Rough figures, taken from calculations and perturbed at random

wurtzite AlN (space group P63mc), vacancy of Al next to a vacancy of N; approximate HSE06 (remark: v_Al can rearrange into a lower defect); pairing energy (> 0 is attractive) for (V_Al–V_N)³⁺ formed from V_Al¹⁺ + V_N²⁺: 2.14 eV
hexagonal lanthanum oxide, defect pair of N replacing O and a La vacancy; approximate HSE06 (remark: the host may rearrange around N_O(+3); N_O(+3) may not be converged; the host may rearrange around v_La(-1)); pairing energy (> 0 is attractive) for (N_O–V_La)²⁺ formed from N_O³⁺ + V_La¹⁻: 4.79 eV
4H-silicon carbide (space group P63mc), defect pair of a C-on-Si antisite and F replacing C; approximate HSE06; pairing energy (> 0 is attractive) for (C_Si–F_C)⁰ formed from C_Si⁰ + F_C⁰: 2.65 eV
c-indium oxide, defect pair of F replacing O and N replacing O; approximate HSE06; pairing energy (> 0 is attractive) for (F_O–N_O)¹⁺ formed from F_O¹⁺ + N_O⁰: 0.08 eV
wurtzite zinc oxide, defect pair of Mg replacing Zn and S replacing O; approximate HSE06 (remark: the host may rearrange around S_O(+2)); pairing energy (> 0 is attractive) for (Mg_Zn–S_O)²⁺ formed from Mg_Zn⁰ + S_O²⁺: -0.49 eV
m-hafnium oxide, defect pair of Ca replacing Hf and N replacing O; approximate HSE06 (remark: the host may rearrange around Ca_Hf(0)); pairing energy (> 0 is attractive) for neutral pair from neutral constituents: 3.01 eV
zinc-blende gallium arsenide, defect pair of an interstitial H atom and an interstitial H atom; approximate HSE06; pairing energy (> 0 is attractive) for Fermi energy at mid-gap: 1.89 eV
ZrSiO4 (space group I41/amd), Al on Si's site next to N on O's site; approximate HSE06 (remark: Al_Si–N_O(+4) has rearranged away from the named sites; N_O(+5) can rearrange into a lower defect; N_O(+5) may not be converged; the host may rearrange around N_O(+5)); pairing energy (> 0 is attractive) for (Al_Si–N_O)⁴⁺ formed from Al_Si¹⁻ + N_O⁵⁺: 4.22 eV
cubic Y2O3 (space group Ia-3), Ca on Y's site next to Ge on Y's site; approximate HSE06; pairing energy (> 0 is attractive) for (Ca_Y–Ge_Y)²⁻ formed from Ca_Y¹⁻ + Ge_Y¹⁻: -0.49 eV
IGZO (space group P2/m), defect pair of N replacing O and a Ga vacancy, ordered mixed crystal; approximate HSE06 (remark: v_Ga can rearrange into a lower defect); pairing energy (> 0 is attractive) for (N_O–V_Ga)³⁻ formed from N_O⁰ + V_Ga³⁻: -0.36 eV
wurtzite gallium nitride (space group P63mc), defect pair of Fe replacing Ga and Mg replacing Ga; approximate HSE06; pairing energy (> 0 is attractive) for neutral pair from neutral constituents: 0.57 eV
HZO (space group Pc), defect pair of Ta replacing Hf and a Zr vacancy, ordered mixed crystal; approximate HSE06 (remark: Ta_Hf–v_Zr can rearrange into a lower defect; v_Zr can rearrange into a lower defect); pairing energy (> 0 is attractive) for (Ta_Hf–V_Zr)³⁻ formed from Ta_Hf¹⁺ + V_Zr⁴⁻: 1.08 eV